# Output of a DFT surrogate for possibly hypothetical materials (not simulated directly)

When Cs2InNi3Pb4F19 in P-1 is calculated with ML-r²SCAN+U and HSE06, the intensity of the strongest infrared line is 830 km/mol.
We ran ML-r²SCAN on MgZrRhAl in F-43m and found that its intensity of the strongest infrared line is 1314 km/mol.